Task: estimate the ML-HSE06 result for GdIn3S6 (P21/m).
Answer: estimated band gap 2.01 eV

Task: estimate the ML-HSE06 with spin–orbit coupling result for the junction between In0.6875Ga0.3125As and Si0.59375Ge0.40625, coherently strained to (001)-oriented GaAs (remark: this method failed a lab check).
Answer: VBO (In0.6875Ga0.3125As relative to Si0.59375Ge0.40625) 0.11 eV